* intermetallic Sr2Pb (P-62m): ML-DFT (PBEsol) bulk resistivity at room temperature 101 μΩ cm
* CuFeAs2O7 (P2_1/c): ML-hybrid DFT (HSE06) electronic contribution to the dielectric constant 3.65
* Al0.75Ga0.25As0.0625Sb0.9375/In0.5625Ga0.4375As0.8125Sb0.1875 heterojunction on InP(001): ML-HSE06 with spin–orbit coupling (remark: this method failed a lab check) conduction band offset ΔEc (positive if lower in the first layer) -0.89 eV
* SeMnSi (Pnma): ML-DFT (r2SCAN) heat of formation -0.40 eV/atom